Approximate values from a learned model (not calculations):

BaNNbTe$_{2}$ (P4mm, no. 99) was studied in ML-r2SCAN, where its rigidity modulus equals 18.9 GPa. Within ML-r2SCAN, MgTc intermetallic (P4/nmm, no. 129) is found to have a rigidity modulus of 63 GPa. Within ML-PBEsol, Ba3Mg2Fe2Nb2As2N6S (I4/mmm) is found to have a rigidity modulus of 46.4 GPa. CaNiF4 (C2/c) was studied in ML-r2SCAN+U, where its rigidity modulus equals 39.1 GPa. Within ML-r2SCAN, Al$_{2}$O$_{8}$RaSi$_{2}$ (P$\bar{3}$, no. 147) is found to have a rigidity modulus of 37.1 GPa. Within ML-r2SCAN, magnesium zirconium indium boride (MgZrInB$_{3}$) (R$\bar{3}$m, no. 166) is found to have a rigidity modulus of 65 GPa. Within ML-r2SCAN, CaSc5Pd6 (Cmmm) is found to have a rigidity modulus of 35.5 GPa. Within ML-r2SCAN, Sc3RhCu2 (P-3m1) is found to have a rigidity modulus of 44.2 GPa. Sr$_{6}$IrPt intermetallic (Amm2, no. 38) was studied in ML-r2SCAN+rVV10, where its rigidity modulus equals 12.9 GPa. Within ML-r2SCAN, Hf2Au3Pt3 (Pmmm) is found to have a rigidity modulus of 68 GPa. full-Heusler PbPd$_{2}$Sc was studied in ML-r2SCAN, where its rigidity modulus equals 28.5 GPa. Within ML-r2SCAN, CaLa$_{3}$Y$_{2}$ intermetallic (P4/mmm, no. 123) is found to have a rigidity modulus of 17.1 GPa. Within ML-r2SCAN+rVV10, CoH$_{10}$N$_{12}$S$_{20}$ (P$\bar{1}$, no. 2) is found to have a rigidity modulus of 7.9 GPa. Within ML-r2SCAN, MoO$_{8}$PbRuW (R3m, no. 160) is found to have a rigidity modulus of 85 GPa. magnesium nickel oxide (MgNi$_{4}$O$_{8}$) (R3m, no. 160) was studied in ML-r2SCAN+U, where its rigidity modulus equals 66 GPa. Mg2(SO4)S (P2221) was studied in ML-r2SCAN+rVV10, where its rigidity modulus equals 36.1 GPa. Within ML-r2SCAN, yttrium gold arsenide (YAuAs$_{2}$) (P4/nmm, no. 129) is found to have a rigidity modulus of 37.5 GPa. Within ML-r2SCAN, BaAl3Ge (I4mm) is found to have a rigidity modulus of 33.0 GPa. Within ML-r2SCAN, In3Ga5FeB5N6 (P4/m) is found to have a rigidity modulus of 36.9 GPa. tantalum ruthenium osmium antimonide (Ta$_{2}$RuOsSb$_{2}$) (P$\bar{4}$m2, no. 115) was studied in ML-r2SCAN, where its rigidity modulus equals 80 GPa. Within ML-r2SCAN+rVV10, C$_{6}$H$_{4}$CsN$_{4}$S$_{2}$ (C2/c, no. 15) is found to have a rigidity modulus of 5.6 GPa. MgPdAuIn intermetallic (F$\bar{4}$3m, no. 216) was studied in ML-r2SCAN, where its rigidity modulus equals 31.7 GPa. Within ML-r2SCAN+rVV10, F$_{6}$MnNS (P$\bar{1}$, no. 2) is found to have a rigidity modulus of 10.6 GPa. cesium palladium rhodium oxide (CsPd$_{2}$Rh$_{2}$O$_{8}$) (Cmcm, no. 63) was studied in ML-r2SCAN, where its rigidity modulus equals 23.4 GPa. Sn$_{6}$CuPt$_{5}$ intermetallic (Cmmm, no. 65) was studied in ML-r2SCAN, where its rigidity modulus equals 36.9 GPa. Within ML-r2SCAN, strontium magnesium palladium oxide (Sr$_{2}$MgPdO$_{5}$) (Cmc2$_{1}$, no. 36) is found to have a rigidity modulus of 47.8 GPa. Within ML-r2SCAN, GeSc$_{2}$Te$_{4}$ (C2/m, no. 12) is found to have a rigidity modulus of 23.8 GPa. copper silicide (Cu$_{2}$Si) (Pnma, no. 62) was studied in ML-r2SCAN, where its rigidity modulus equals 45.6 GPa. C$_{8}$H$_{20}$Sc$_{4}$N$_{2}$O$_{18}$Sn$_{4}$ (P$\bar{1}$, no. 2) was studied in ML-r2SCAN+rVV10, where its rigidity modulus equals 15.4 GPa. Within ML-r2SCAN, Ba16MnIn4Sn2Sb (P2/m) is found to have a rigidity modulus of 10.2 GPa. O$_{13}$Sb$_{2}$Si$_{4}$ (P321, no. 150) was studied in ML-r2SCAN, where its rigidity modulus equals 49 GPa. Ca$_{2}$Cs$_{2}$O$_{15}$Se$_{5}$ (C2/c, no. 15) was studied in ML-r2SCAN, where its rigidity modulus equals 15.7 GPa.